{"formula": "a-Ga28.1Zr9.9O62", "xc": "ML-r2SCAN+rVV10", "remark": "a learned potential made the glass", "Young's modulus [GPa]": 119}
{"formula": "amorphous Al57La15Ti14Ni14 oxide", "xc": "ML-r2SCAN+rVV10", "remark": "a learned potential made the glass", "Young's modulus [GPa]": 121}
{"formula": "a-Zr18.5La9.4Ti7O65.1", "xc": "ML-r2SCAN+rVV10", "remark": "a learned potential made the glass", "Young's modulus [GPa]": 115}
{"formula": "amorphous Zn46W30Si24 oxide", "xc": "ML-r2SCAN+rVV10", "remark": "a learned potential made the glass", "Young's modulus [GPa]": 55}